Estimates from a network trained on simulations for known or invented materials (not simulated directly).

Within ML-HSE06 hybrid DFT, amorphous As68Ta32 oxide (remark: a learned potential made the glass) is found to have a predicted band gap including tail states of 4.5 eV.

Within ML-HSE06 hybrid DFT, amorphous Si$_{15}$As$_9$Sb$_{19}$Te$_{23}$Se$_{34}$ (at.%) (remark: a learned potential made the glass) is found to have a predicted gap without tail states of 1.9 eV.

Within ML-HSE06 hybrid DFT, amorphous Ga$_{13}$Sb$_{17}$Se$_{70}$ (at.%) (remark: a learned potential made the glass) is found to have a predicted gap without tail states of 1.6 eV.

Within ML-HSE06 hybrid DFT, amorphous Si$_{0.71}$Ta$_{0.29}$O$_{1.507}$N$_{0.425}$ (remark: a learned potential made the glass) is found to have a predicted band gap including tail states of 3.5 eV.

Within ML-HSE06 hybrid DFT, amorphous (SiO$_2$)$_{0.71}$(Sc$_2$O$_3$)$_{0.2}$(Ta$_2$O$_5$)$_{0.045}$(Al$_2$O$_3$)$_{0.045}$ (remark: a learned potential made the glass) is found to have a predicted band gap including tail states of 5.5 eV.

amorphous Ge$_6$As$_{16}$Se$_{78}$ (at.%) was studied in ML-r2SCAN+D3 (remark: a learned potential made the glass), where its predicted gap without tail states equals 1.7 eV.

amorphous (SiO$_2$)$_{0.828}$(Al$_2$O$_3$)$_{0.149}$(SrO)$_{0.023}$ was studied in ML-r2SCAN meta-GGA (remark: a learned potential made the glass), where its predicted band gap including tail states equals 4.8 eV.

Within ML-HSE06 hybrid DFT, amorphous As56La28Sc16 oxide (remark: a learned potential made the glass) is found to have a predicted band gap including tail states of 5.0 eV.

Within ML-r2SCAN meta-GGA, amorphous (SiO$_2$)$_{0.889}$(Al$_2$O$_3$)$_{0.083}$(Ta$_2$O$_5$)$_{0.028}$ (remark: a learned potential made the glass) is found to have a predicted band gap including tail states of 4.4 eV.

Within ML-r2SCAN meta-GGA, amorphous Si$_{0.52}$Sr$_{0.31}$Y$_{0.17}$O$_{1.108}$N$_{0.331}$ (remark: a learned potential made the glass) is found to have a predicted band gap including tail states of 3.4 eV.

amorphous (GeO$_2$)$_{0.964}$(Y$_2$O$_3$)$_{0.036}$ was studied in ML-r2SCAN meta-GGA (remark: a learned potential made the glass), where its predicted band gap including tail states equals 3.7 eV.

Within ML-HSE06 hybrid DFT, amorphous Ge$_{0.51}$Y$_{0.35}$Al$_{0.14}$O$_{1.233}$N$_{0.348}$ (remark: a learned potential made the glass) is found to have a predicted band gap including tail states of 4.0 eV.

amorphous Ge$_{12}$Te$_{88}$ (at.%) was studied in ML-r2SCAN+D3 (remark: a learned potential made the glass), where its predicted gap without tail states equals 0.9 eV.

amorphous 90.1SiO2-7.7La2O3-2.2Y2O3 (mol%) was studied in ML-r2SCAN meta-GGA (remark: a learned potential made the glass), where its predicted band gap including tail states equals 4.6 eV.

amorphous (Sc$_2$O$_3$)$_{0.65}$(Y$_2$O$_3$)$_{0.35}$ was studied in ML-HSE06 hybrid DFT (remark: a learned potential made the glass), where its predicted band gap including tail states equals 5.0 eV.

Within ML-HSE06 hybrid DFT, amorphous Ge$_6$As$_{67}$Te$_6$Se$_{21}$ (at.%) (remark: a learned potential made the glass) is found to have a predicted gap without tail states of 1.7 eV.

Within ML-HSE06 hybrid DFT, amorphous (SiO$_2$)$_{0.639}$(Al$_2$O$_3$)$_{0.231}$(Ta$_2$O$_5$)$_{0.129}$ (remark: a learned potential made the glass) is found to have a predicted band gap including tail states of 5.0 eV.

Within ML-HSE06 hybrid DFT, amorphous As85La15 oxynitride with 23% N (remark: a learned potential made the glass) is found to have a predicted band gap including tail states of 3.6 eV.

Within ML-r2SCAN meta-GGA, amorphous Si51Y34Sr15 oxynitride with 31% N (remark: a learned potential made the glass) is found to have a predicted band gap including tail states of 3.4 eV.

Within ML-HSE06 hybrid DFT, amorphous Ga$_{10}$Ge$_{12}$As$_{40}$Te$_{38}$ (at.%) (remark: a learned potential made the glass) is found to have a predicted gap without tail states of 1.5 eV.

Within ML-r2SCAN+D3, amorphous As27Ge23Si12S35Se3 (remark: a learned potential made the glass) is found to have a predicted gap without tail states of 1.7 eV.

Within ML-r2SCAN meta-GGA, amorphous As76Al24 oxynitride with 14% N (remark: a learned potential made the glass) is found to have a predicted band gap including tail states of 2.9 eV.

Within ML-r2SCAN meta-GGA, amorphous Ga60Y29Ta11 oxynitride with 27% N (remark: a learned potential made the glass) is found to have a predicted band gap including tail states of 2.9 eV.

amorphous Si85Sc15 oxide was studied in ML-HSE06 hybrid DFT (remark: a learned potential made the glass), where its predicted band gap including tail states equals 5.9 eV.